Values estimated by a neural network for possibly hypothetical materials (not first-principles results).

ML-DFT (r2SCAN) run on amorphous Ti75Co15Te10 oxide (remark: a learned potential made the glass) finished: total dielectric constant (electronic + ionic) = 27
ML-DFT (r2SCAN) run on trigonal KMgRhF6 (P-31c) finished: static εr = 4.7